| formula | symmetry | method | remark | result |
|---|---|---|---|---|
| Ca3Co | Pnma | ML-r²SCAN | - | bulk resistivity at room temperature 43.9 μΩ·cm |
| AlHf3N5 | P1 | ML-r²SCAN | - | m_h* 1.00 m_e |
| YMgIn7Ir2 | Pmmm | ML-r2SCAN, quasi-harmonic to first order | - | r2SCAN-calculated average linear thermal expansivity at T = 300 K 12.7 ×10⁻⁶ K⁻¹ |
| film of Rh(001) on IrSi(011) (MnP structure) | - | ML-r2SCAN+rVV10 | this method failed a lab check | interface separation energy 4.45 J/m^2 |
| CaLaMgNbO6 | Pc | ML-r2SCAN+U, with HSE06's ε∞ | - | ε_s 25.8 |
| Ga3Te2 | R-3m, #166 | ML-r²SCAN | - | bulk elastic modulus 35.1 GPa |
| Ta3B2(111) covered by VN(100), coincidence cell 3 | - | ML-r2SCAN+rVV10 | this method failed a lab check | work of separation per unit area 3.29 J/m^2 |
| K2ZnMn2S4H | Pmc21, #26 | ML-r²SCAN | - | bulk elastic modulus 30.5 GPa |